Crystal, Symmetry, System, Theory, Remark, Result
P2Ga, P-62c, "neutral Ga vacancy, Ga-rich", ML-r2SCAN meta-GGA, -, formation energy E_f 3.0 eV
BiK3As6Se12, "P-3, trigonal", -, ML-r2SCAN meta-GGA, -, low-frequency dielectric constant 13
Rb12Mg8ZnPb3F36, P-3m1, -, ML-r2SCAN meta-GGA, -, "isotopically pure average lattice thermal conductivity at 300 K (r2SCAN, BTE) 1.2 W m-1 K-1"
LaCuS2O8, "P-3m1, trigonal", -, ML-HSE06 hybrid DFT, -, high-frequency dielectric constant ε∞ 2.7
RhKIn2(10-11) surface, "P63/mmc, hexagonal", -, ML-r2SCAN meta-GGA, -, surface energy γ 0.5 J m⁻²
WNi7, P-6m2, "neutral Ni vacancy, Ni-rich", ML-r2SCAN meta-GGA, -, formation energy E_f 1.2 eV
bilayer TcTe2, -, -, ML-r2SCAN+rVV10, this method failed a lab check, W_sep 0.33 J m⁻²
BaSiSe3, "Pnma, orthorhombic", -, ML-HSE06 hybrid DFT, -, high-frequency dielectric constant ε∞ 5.4